Approximate values from a learned model for known or invented materials (not calculations)

With ML-r2SCAN, we obtain for monoclinic Mg2HfZrN4 (C2/m, #12) an incompressibility of 190 GPa.